Estimated by a model fitted to DFT

With ML-predicted r2SCAN+rVV10, we obtain for Fd-3m LaRu2(110) on Pbca PdS2(001) (remark: this method failed a lab check: work of separation) an interface separation energy of 1.96 J/m2.
Calculations on cubic PbS (100)/hexagonal BaNiO₃ (112̄0) with ML-predicted r2SCAN+rVV10 yield an interface separation energy of 0.77 J/m2.
Calculations on tetragonal W₅Si₃ (100)/cubic RbBr (100) with ML-predicted r2SCAN+rVV10 (remark: this method failed a lab check: work of separation) yield an interface separation energy of 0.62 J/m2.
With ML-predicted r2SCAN+rVV10, we obtain for tetragonal InBi (102)/hexagonal MoN (112̄0) an interface separation energy of 1.67 J/m2.